These calculated values have been blurred a little, so none is exact.

Entry for HfSe2 on BiClTe: approximate r2SCAN+rVV10 with HSE06 band edges electron barrier from the bottom layer into the top layer = -0.1 eV.
In the approximate DFT-r2SCAN description of diffusion of W-site Co via W vacancies in W (tungsten) (Im3̄m, bcc), the solute-vacancy binding energy (positive = attractive) is 0.15 eV.
When migration of the K interstitial in MoS₂ (molybdenum disulfide) (P6₃/mmc, bulk 2H, 1+ charge state) (remark: r2SCAN's barrier changed by -0.35 eV from the smaller supercell to the larger, so it may not be converged in the cell's size) is treated with approximate DFT-HSE06, the migration barrier in the (0 0 1) plane is about 1.09 eV.
The approximate DFT-r2SCAN functional places the migration barrier in the (0 0 1) plane for Au migration by the interstitial mechanism in SnO (P4/nmm, tetragonal, charge +1) at about 0.3 eV.
For the metastable acceptor level (0/−) above E_v of B substituting for Si complexed with a vacant N site (B_Si–Va_N) in β-silicon nitride, approximate DFT-r2SCAN yields 4.54 eV.
The approximate DFT-r2SCAN value of the upper-bound migration barrier for 3D percolation for B migration by the interstitial mechanism in BeO (P63mc, wurtzite, charge -1) is 1.15 eV.
According to approximate DFT-r2SCAN, the E_rel (lowest found at r = 4.68 Å, q = -2, zero at the nearest pair) for Al substituting for Si complexed with Y substituting for Zr (Al_Si–Y_Zr) in ZrSiO₄ (zirconium silicate) (I4₁/amd) equals about -0.24 eV.
Method: approximate DFT-r2SCAN; property: energy of segregation to the interface from within Si₀.₅Ge₀.₅; structure: Na in an interfacial interstitial site of the Si₀.₅Ge₀.₅/Ge(001) heterostructure (0.78×10¹⁴ per cm²) (remark: the alloy is an ordered stand-in); value: about -0.1 eV.
The approximate r2SCAN+rVV10 with HSE06 band edges functional places the hole barrier from the film into the substrate for a tetragonal GeO₂(100)/tetragonal PbF₄(001) stack at about 1.1 eV.
Entry for ZnSe0.5Te0.5/CdS0.9375Te0.0625 on InP(001): approximate HSE06+SOC hole barrier from the first layer into the second layer = 0.66 eV.
Applied to GaSe on HfNCl, approximate r2SCAN+rVV10 with HSE06 band edges gives the electron barrier from the bottom layer into the top layer as about 0.79 eV.
The approximate r2SCAN (Ansatz, unrelaxed) number for the electron barrier height shift of the arsenic dopant replacing silicon at site 1 of atomic plane 2 (coordinated by 4 Si) at the interface between silicon and amorphous Ti₀.₅₀Si₀.₅₀, sample 21 is -0.6 eV.
